Machine-learning estimates for known or invented materials (not calculations):

ML-r2SCAN+D3 run on glassy Ge₂₆Se₅₃Si₂₁ (remark: a learned potential made the glass) finished: ΔE_form = -0.19 eV atom⁻¹
ML-r2SCAN run on amorphous Al51Si49 oxynitride with 12% N (remark: a learned potential made the glass) finished: ΔE_form = -2.74 eV atom⁻¹
ML-r2SCAN+D3 run on glassy Ge₁₈S₇₇Si₅ (remark: a learned potential made the glass) finished: ΔE_form = -0.22 eV atom⁻¹
ML-r2SCAN+D3 run on amorphous Ge30Se50S20 (remark: a learned potential made the glass) finished: ΔE_form = -0.18 eV atom⁻¹
ML-r2SCAN+D3 run on glassy As₁₀Ge₄₃Se₄₀Si₇ (remark: a learned potential made the glass) finished: ΔE_form = -0.08 eV atom⁻¹
ML-r2SCAN+D3 run on glassy As₄₂Ge₅S₇Se₄₆ (remark: a learned potential made the glass) finished: ΔE_form = -0.04 eV atom⁻¹
ML-r2SCAN+D3 run on glassy As₅₃Sb₆Se₂₄Te₁₇ (remark: a learned potential made the glass) finished: ΔE_form = 0.06 eV atom⁻¹
ML-r2SCAN+D3 run on glassy Ga₁₁Ge₄₀S₄₉ (remark: a learned potential made the glass) finished: ΔE_form = -0.26 eV atom⁻¹
ML-r2SCAN+D3 run on glassy Sb₂₁Se₄₈Te₃₁ (remark: a learned potential made the glass) finished: ΔE_form = -0.03 eV atom⁻¹
ML-r2SCAN+D3 run on glassy Te₀.₅As₀.₂Ge₀.₂Si₀.₁ (remark: a learned potential made the glass) finished: ΔE_form = 0.07 eV atom⁻¹
ML-r2SCAN+D3 run on glassy Ge₃₃S₄₂Sb₁₆Te₉ (remark: a learned potential made the glass) finished: ΔE_form = -0.12 eV atom⁻¹
ML-r2SCAN+D3 run on glassy Ge₁₁S₁₂Sb₂₈Se₄₉ (remark: a learned potential made the glass) finished: ΔE_form = -0.20 eV atom⁻¹
ML-r2SCAN+D3 run on glassy In₁₄Se₁₄Si₁₂Te₆₀ (remark: a learned potential made the glass) finished: ΔE_form = -0.15 eV atom⁻¹
ML-r2SCAN run on glassy La₀.₅₃Si₀.₄₇O₁.₇₃₅ (remark: a learned potential made the glass) finished: ΔE_form = -3.39 eV atom⁻¹
ML-r2SCAN+D3 run on glassy As₂₄Sb₃₆Se₃₁Te₉ (remark: a learned potential made the glass) finished: ΔE_form = -0.04 eV atom⁻¹
ML-r2SCAN+D3 run on glassy Ge₁₆S₂₄Te₆₀ (remark: a learned potential made the glass) finished: ΔE_form = 0.00 eV atom⁻¹
ML-r2SCAN+D3 run on glassy Ga₇S₈₄Sb₉ (remark: a learned potential made the glass) finished: ΔE_form = -0.07 eV atom⁻¹
ML-r2SCAN run on glassy SiLaSrOxNy (Si:La:Sr = 76:18:6, O:N = 66:34) (remark: a learned potential made the glass) finished: ΔE_form = -2.40 eV atom⁻¹
ML-r2SCAN+D3 run on glassy Ga₁₆Se₆₁Si₂₃ (remark: a learned potential made the glass) finished: ΔE_form = -0.45 eV atom⁻¹
ML-r2SCAN+D3 run on glassy Ge₃₉S₂₃Sb₇Sc₁₅Te₁₆ (remark: a learned potential made the glass) finished: ΔE_form = -0.38 eV atom⁻¹
ML-r2SCAN run on glassy SiAlOxNy (Si:Al = 68:32, O:N = 89:11) (remark: a learned potential made the glass) finished: ΔE_form = -2.72 eV atom⁻¹
ML-r2SCAN+D3 run on amorphous Ge23Se62S15 (remark: a learned potential made the glass) finished: ΔE_form = -0.12 eV atom⁻¹
ML-r2SCAN run on glassy SiLaMgOxNy (Si:La:Mg = 90:5:5, O:N = 78:22) (remark: a learned potential made the glass) finished: ΔE_form = -2.47 eV atom⁻¹
ML-r2SCAN run on glassy La₀.₅₈Si₀.₃₅Mg₀.₀₇O₁.₆₄ (remark: a learned potential made the glass) finished: ΔE_form = -3.43 eV atom⁻¹